Rough figures, taken from calculations and perturbed at random.

The short answer is that the approximate r2SCAN strongest segregation energy for Mo-doped Ir at 600 K is -0.4 eV.
The strongest segregation energy that approximate r2SCAN assigns to C solute in hcp Co at 500 K is -0.76 eV.
Q: What is the approximate r2SCAN strongest segregation energy for C in Ag at 750 K? A: about -0.4 eV.
The approximate r2SCAN value of the strongest segregation energy for Pt-doped Al at 500 K is about -1.05 eV.
What does approximate r2SCAN give for the strongest segregation energy of Ga in Pt at 800 K? about -0.5 eV.
For Mg-doped Au at 900 K, approximate r2SCAN gives the strongest segregation energy as about 0.04 eV.
Entry for N-doped Al at 700 K: approximate r2SCAN strongest segregation energy = about -0.3 eV.
